Compound; Symmetry; Case; Functional; Result
Mg2Ni3Pt; C2/m; -; ML-r2SCAN, quasi-harmonic to first order; average linear CTE at 300 K (r2SCAN) 12.4 ×10⁻⁶ K⁻¹
CuNb2O6; P-1; Cu and Nb on each other's sites, charge: 0; ML-r2SCAN meta-GGA; formation energy of a close antisite pair 2.16 eV